Estimated by a model fitted to DFT

film of KCl(110) on AlInP2(001) [zincblende (100)] by ML-r²SCAN+rVV10 -> interfacial work of separation 0.5 J m⁻²
film of cubic LaAlO3(110) on GdAlO3(100) by ML-r²SCAN+rVV10 -> interfacial work of separation 3.7 J m⁻²